Task: estimate the ML-DFT (r2SCAN) result for amorphous Si96Y4 oxide (remark: a learned potential made the glass).
Answer: estimated gap with tail states 5.22 eV

Q: What does ML-hybrid DFT (HSE06) give for amorphous Sb22Ge25Se33Te20 (remark: a learned potential made the glass)?
A: The estimated gap without tail states is 1.51 eV.

Task: estimate the ML-DFT (r2SCAN) result for La-Si-Ti-O-N glass (cation ratio La:Si:Ti = 47:41:12, N/(N+O) = 0.36) (remark: a learned potential made the glass).
Answer: estimated gap with tail states 2.62 eV

Q: What does ML-DFT (r2SCAN) give for amorphous Al48Si48Ti4 oxynitride with 32% N (remark: a learned potential made the glass)?
A: The estimated gap with tail states is 2.49 eV.